Estimated by a model fitted to DFT

According to surrogate r2SCAN+rVV10, hexagonal Hf5Ge3(0001) on rhombohedral KNdTe2(0001) (remark: this method failed a lab check: work of separation) has a work of separation of 0.69 J/m².
According to surrogate r2SCAN+rVV10, cubic Nb3Sn(111) on hexagonal Ti5Si3(0001) has a work of separation of 4.18 J/m².
At the surrogate r2SCAN+rVV10 level, hcp Er(10-10) on cubic YZn(111) shows a work of separation of 2.5 J/m².
According to surrogate r2SCAN+rVV10, rock-salt MgO(100) on cubic LaN(100) has a work of separation of 0.56 J/m².
At the surrogate r2SCAN+rVV10 level, hcp Os(10-10) on tetragonal Ni2B(110) shows a work of separation of 4.92 J/m².
At the surrogate r2SCAN+rVV10 level, pyrite-type RuTe2(100) on half-Heusler YNiSb(100) shows a work of separation of 1.61 J/m².
At the surrogate r2SCAN+rVV10 level, Fm-3m Ir(100) on R-3m RbSmS2(0001) (remark: this method failed a lab check: work of separation) shows a work of separation of 0.5 J/m².
At the surrogate r2SCAN+rVV10 level, orthorhombic SrRuO3(010) on scheelite-type SrZnF4(001) (remark: this method failed a lab check: work of separation) shows a work of separation of 1.39 J/m².